Values estimated by a neural network for possibly hypothetical materials.

When the (10-1) surface of Cu4SiSnHg2O8 [P2/c] (from the bulk band edges) is calculated with ML-r2SCAN, the ionization energy is 5.29 eV.
We ran ML-r2SCAN+U on the (100) surface of Sr10Ti3Mn12O39 [P-1] (from the bulk band edges) and found that its ionization energy is 5.63 eV.
We ran ML-HSE06 on the (001) surface of barium magnesium oxide (Ba2MgO3) [C2/c] (from the bulk band edges) and found that its ionization energy is 5.39 eV.
We ran ML-HSE06 on the (20-3) surface of iron oxide (FeO) [C2/m] (from the bulk band edges) and found that its ionization energy is 4.38 eV.
We ran ML-HSE06 on the (110) surface of barium copper oxide (BaCu3O4) [Cmmm] (from the bulk band edges) and found that its ionization energy is 5.02 eV.
We ran ML-HSE06 on the (11-20) surface of Sb3Te3AsSe3 [P31m] (from the bulk band edges) and found that its ionization energy is 5.02 eV.
We ran ML-HSE06 on the (11-3) surface of BaSnSb2S6 [C2/c] (from the bulk band edges) and found that its ionization energy is 5.77 eV.
We ran ML-HSE06 on the (01-12) surface of barium calcium oxide (Ba3Ca2O5) [R-3m] (from the bulk band edges) and found that its ionization energy is 3.71 eV.
We ran ML-HSE06 on the (11-2) surface of Sr2Ca(BO3)2 [C2/m] (from the bulk band edges) and found that its ionization energy is 5.99 eV.
We ran ML-HSE06 on the (010) surface of La2Si2O7 [P2_1/m] (from the bulk band edges) and found that its ionization energy is 7.47 eV.
We ran ML-HSE06 on the (230) surface of Ni2AgSiS4 [Pmn2_1] (from the bulk band edges) and found that its ionization energy is 6.19 eV.
We ran ML-r2SCAN on the (10-11) surface of Sr5P3H [P6_3/mcm] (from the bulk band edges) and found that its ionization energy is 2.75 eV.
When the (001) surface of Li2GeSiS4 [Pmn2_1] (from the bulk band edges) is calculated with ML-HSE06, the ionization energy is 5.78 eV.
We ran ML-HSE06 on the (201) surface of BaSrOSe [Pca21] (from the bulk band edges) and found that its ionization energy is 4.19 eV.
We ran ML-HSE06 on the (01-12) surface of AlGeTe [P-3m1] (from the bulk band edges) and found that its ionization energy is 4.89 eV.
When the (100) surface of Zn2ZrO4 [I-42m] (from the bulk band edges) is calculated with ML-r2SCAN, the ionization energy is 6.84 eV.
We ran ML-HSE06 on the (20-1) surface of Nd3Si2S8Br [C2/c] (from the bulk band edges) (remark: 4f levels left out) and found that its ionization energy is 7.09 eV.
When the (11-1) surface of TmWO4Br [P-1] (from the bulk band edges) is calculated with ML-HSE06 (remark: 4f levels left out), the ionization energy is 7.87 eV.
When the (110) surface of Cs2MgS3 [Cc] (from the bulk band edges) is calculated with ML-HSE06, the ionization energy is 4.18 eV.
When the (1-10) surface of V2OF8 [P-1] (from the bulk band edges) is calculated with ML-r2SCAN+U, the ionization energy is 10.25 eV.
When the (10-12) surface of Sr2Gd4ZnCoO10 [P3m1] (from the bulk band edges) is calculated with ML-HSE06, the ionization energy is 5.01 eV.
When the (110) surface of francium rubidium yttrium fluoride (Fr2RbYF6) [Fm-3m] (from the bulk band edges) is calculated with ML-r2SCAN, the ionization energy is 7.87 eV.
When the (010) surface of K9Ti5ON9 [Ima2] (from the bulk band edges) is calculated with ML-HSE06, the ionization energy is 2.19 eV.
We ran ML-r2SCAN on the (11-20) surface of Sr2MgTeO6 [R-3] (from the bulk band edges) and found that its ionization energy is 6.91 eV.